Estimates, from a fitted model

Table. ML-estimated bulk modulus [GPa].
Cs₂TaF₇ (cesium tantalum fluoride): 16.4
Mn₀.₀₂MoSe₁.₈S₀.₂: 49.7
TbPd₂As₂ (terbium palladium arsenide): 107
K₂Sn₂O₅ (potassium tin oxide) (C2/c): 72
K₂₄Ge₁₃₆ (potassium germanide): 54
Sr₂ErTaSe₆ (strontium erbium tantalum selenide): 54
DyCo₂Si₃ (dysprosium cobalt silicide): 156
SrEu₂Ir₂O₈ (strontium europium iridium oxide): 167
SiNi₆Sn₃O₁₄: 191
Cs₂IrO₄ (cesium iridium oxide): 28.7
NdFe2Si2: 116
BHSe2: 23.1
Pm-3m RbCaCl3: 25.1
Li₂GaS₃ (lithium gallium sulfide): 41.4
F₄LaTl: 49.2
Nb₃Si₃Ru₂: 223
PrGe2CO3F9: 38.0
silver diboride: 179
NaH₆C₂Se₂NO₄: 16.3
Nd₂C₂O₇: 98
P6₃/mmc CSnY₂: 85
P₅O₆: 15.7
zirconium monoboride: 175
AuIrTeSn: 100